Estimated by a model fitted to DFT

Interstitial Se atoms carrying total charge +1 in β-Si3N4 was studied in ML-r2SCAN, where its migration barrier equals 0.29 eV.
Within surrogate HSE06, Au in interstitial configuration carrying total charge +3 in ZrO2 (P42/nmc) (tetragonal) is found to have an energy barrier for diffusion (excluding formation) of 2.31 eV.
Within ML-estimated HSE06, vacancy-mediated Mo diffusion in TiO2 (P42/mnm) (rutile, on Ti's site, paired with a vacancy of Ti, charge -2) is found to have an activation energy for migration of 2.34 eV.
Sb interstitial in charge state +5 in Y3Al5O12 (Ia-3d) (garnet) was studied in ML-estimated r2SCAN, where its migration barrier equals 1.9 eV.
Within ML-estimated r2SCAN, the interstitial As atom carrying total charge +1 in La2O3 (P-3m1) (hexagonal) is found to have a migration barrier of 1.11 eV.
Within ML-estimated r2SCAN, Br_O + V_O complex, q = +3 in hafnon, HfSiO4 is found to have a diffusion barrier of 2.89 eV.
Substitutional I on the N sublattice diffusing with a N vacancy in the -1 charge state in BN (F-43m) (zinc-blende) was studied in ML-estimated HSE06, where its energy barrier for diffusion (excluding formation) equals 7.48 eV.
Within estimated r2SCAN, the Ti_B-V_B pair [0] in BAs (F-43m) (zinc-blende) is found to have a diffusion barrier of 4.07 eV.
Within ML-predicted r2SCAN, Cr on interstitial sites [+2] in silicon is found to have a migration barrier of 0.9 eV.
Within ML-r2SCAN, He_i in Nb (bcc) is found to have a migration energy of 0.32 eV.
The +2 state of Ca interstitial in zinc-blende CdTe was studied in estimated r2SCAN, where its activation energy for migration equals 1.01 eV.
Within ML-r2SCAN, the Hf_Zn-V_Zn pair with charge -2 in ZnS (F-43m) (zinc-blende) is found to have a kinetic barrier to long-range diffusion of 1.62 eV.